Machine-learning estimates, not calculations

We ran ML-predicted r2SCAN+rVV10 on a MoP(0001)/BaZnF$_4$(010) stack (remark: this method failed a lab check: work of separation) and found that its work of separation (WoS) is 0.86 J/m^2.

We ran ML-predicted r2SCAN+rVV10 on the interface between Au(111) and Ni$_2$B(112) (remark: this method has passed no lab check, and failed one on pairs that react) and found that its interfacial cleavage energy is 3.13 J/m^2.

When P-3m1 PtSe2(0001) on 4H SiC(0001)B is calculated with ML-predicted r2SCAN+rVV10 (remark: this method failed a lab check: work of separation), the work of separation (WoS) is 0.77 J/m^2.

We ran ML-predicted r2SCAN+rVV10 on a NdSb(100)/Yb(110) stack and found that its work of separation (WoS) is 1.18 J/m^2.

When W(110) on MgSiN2(100) (β-NaFeO2 structure) is calculated with ML-predicted r2SCAN+rVV10 (remark: this method failed its lab check), the interfacial cleavage energy is 2.58 J/m^2.

We ran ML-predicted r2SCAN+rVV10 on a LuIr$_2$(100)/PrHg(110) stack and found that its work of separation (WoS) is 3.15 J/m^2.

We ran ML-predicted r2SCAN+rVV10 on a fcc Co(111)/BaCu$_2$O$_2$(100) stack (remark: this method failed a lab check: work of separation) and found that its work of separation (WoS) is 1.36 J/m^2.

We ran ML-predicted r2SCAN+rVV10 on a Ta$_2$B(101)/perovskite CaSnO$_3$(001) stack (remark: this method failed a lab check: work of separation) and found that its work of separation (WoS) is 3.73 J/m^2.